Surrogate-model predictions

film of rhombohedral Al₂O₃(01-12) on IrF₃(01-12) / ML-predicted r²SCAN+rVV10 / work of separation: 1.91 J/m²